# Output of a DFT surrogate for possibly hypothetical materials (not simulated directly)

Calculations on the neutral point defect V$_{O}$ in TiMgTb$_{2}$O$_{6}$ (space group P2$_{1}$/c) (μ_O at the O-rich limit) with ML-HSE yield an E$_{form}$ of 6.59 eV. Calculations on Mn3Cr3Ti2O16 (space group P1) with ML-r2SCAN+U yield a conduction-band effective mass of 8.4 m₀. With ML-r2SCAN+rVV10, we obtain for amorphous Si46Zr24Al19B11 oxynitride with 37% N (remark: a learned potential made the glass) a formation energy of -2.36 eV/atom. With ML-r²SCAN, we obtain for Ga$_{3}$Cr$_{9}$O$_{2}$ (space group P$\bar{3}$m1) a B$_{0}$ of 108 GPa.